Machine-learning estimates, not calculations

| Crystal | Theory | Work of separation [J/m²] |
|---|---|---|
| Ti2GaC (0001) [P63/mmc] on top of NiAl (111) [Pm-3m] | ML-estimated r²SCAN+rVV10 | 4.4 |